Machine-learning estimates, not calculations

ML-hybrid DFT (HSE06) run on zinc-blende ZnSe (space group F-43m), In on Zn's site next to interstitial Be finished: binding energy of the complex (positive = bound) for In_Zn• + Beᵢ•• ⇌ (In_Zn-Beᵢ)••• = -0.83 eV
ML-estimated DFT (r2SCAN) run on θ-Al₂O₃ (space group C2/m, no. 12), cadmium interstitial migration, neutral finished: migration barrier = 0.49 eV